Estimates, from a fitted model

Columns: ML-estimated coefficient of thermal conductivity [W m⁻¹ K⁻¹]; ML-estimated Debye temperature θ_D [kelvin]; ML-estimated enthalpy of formation ΔH_f [eV atom⁻¹]; ML-estimated atomic volume [Å³]; ML-estimated shear modulus [GPa]
FeGeZnN3 10.7 500 -0.25 11.7 71
Ho₃Br₇ 0.84 150 -2.03 31 10.7
CuZnV2O7 (P-1) 2.10 390 -2.00 12.3 33.2
Nd₆CdSi₂Se₁₄ 0.69 230 -1.64 25 27.4
HfTe₄.₈O₀.₂ 0.74 140 -0.54 32 13.6
Cu₃NbS₃.₄₃Se₀.₅₇ 2.83 290 -0.69 20 26.7
Cu₃V₆TaTb₃O₂₅ 2.49 390 -2.57 13.5 40.7
Al₂BaGeSe₆ 0.69 220 -1.16 27 18.5
ordered K₀.₅Na₀.₅VS₃ 1.32 220 -1.03 23 10.3
KTl₀.₄Ag₄.₆S₃ 0.277 170 -0.39 22 12.7
Sc₂Ge₂O₇ (scandium digermanate) 7.2 560 -2.87 12.1 66
P2WO6 7.2 330 -2.16 13.5 29.5
SnMgAs₂ 5.6 270 -0.37 27 23.6
MnTaTe3 (P21/m) 1.54 150 -0.49 26 19.2
GaSiTe₃ 1.06 180 -0.30 30 15.7
MoI₂O₆ 2.12 240 -0.99 15.6 21.9
In₃TaO₇ 2.61 420 -2.29 12.2 77
Ca₀.₄₇Sr₀.₅₃F₂ 4.32 420 -4.24 15.0 36.6
Cu₃TaS₃.₉Se₀.₁ 3.39 260 -0.71 20 23.8
NdKO₂ 4.03 370 -2.93 17.7 45.1
Cu₃NbS₃.₆₇Se₀.₃₃ 3.11 290 -0.70 20 25.9
Ag₂V₂Ni₃K₂O₁₀ 1.61 370 -1.69 13.2 35.2
SnZnSm 5.9 290 -0.66 24 43.7
RhTmS3 (Cc) 3.18 320 -1.39 18.0 49.8
Bi0.15Rb2.85Ti3Te11 1.02 150 -0.76 34 10.8
Zr0.95Ti0.05CoSb 13.7 390 -0.78 18.5 80
Te0.25S0.75 1.60 170 0.00 26 9.9
Co₂RbP₂ 18.1 320 -0.61 18.6 39.8
LaSbTe2O 1.19 180 -1.57 27 21.7
PrLi₄SrSb₃ 1.68 280 -0.95 24 30.9
Al₃ErCa₄O₁₀ 2.14 550 -3.49 13.0 61